Calculated results with some random noise added

1. monoclinic HfO2, Ba on the Hf sublattice paired with substitutional Ba on the Hf site at nearest-neighbour distance: approximate HSE06 (remark: a lower state of Ba_Hf–Ba_Hf(+1) may be missing) transition level above valence band (+1/0) 0.64 eV